ML estimates for known or invented materials (not calculations).

Task: estimate the ML-r2SCAN meta-GGA result for Mg$_6$Ni$_6$Y [Immm, orthorhombic].
Answer: energy width ΔE of the hyperbolic window 0.000 eV

Task: estimate the ML-r2SCAN meta-GGA result for CsMoP$_2$Te$_8$ [P$\bar{3}$, trigonal].
Answer: electron mass m* in the basal (ab) plane 0.70 m0

Q: What does ML-r2SCAN+rVV10 give for a-Y$_{25.6}$Si$_{12}$O$_{62.4}$ (remark: a learned potential made the glass)?
A: The mean bond distance is 2.159 angstrom.

Q: What does ML-r2SCAN+rVV10 give for KGeBr4 [P1]?
A: The c$_v$ at 298 K is 0.336 kJ/(kg K).

Task: estimate the ML-r2SCAN meta-GGA result for Ag$_3$Ni$_4$Ga$_{17}$Ba$_{15}$As$_2$ [Cmm2, orthorhombic].
Answer: v$_l$ 3.35 km/s

Task: estimate the ML-r2SCAN meta-GGA result for ThRu3C [Pm-3m].
Answer: reflectivity at the bottom of the spectral dip 42.3 %

Q: What does ML-HSE06 hybrid DFT give for AlGa$_7$In$_2$P$_{10}$ [P1, triclinic]?
A: The estimated direct band gap is 2.34 eV.

Task: estimate the ML-r2SCAN meta-GGA result for Ga$_4$NiCa [Cmcm, orthorhombic].
Answer: Pugh ratio (K/G) 1.70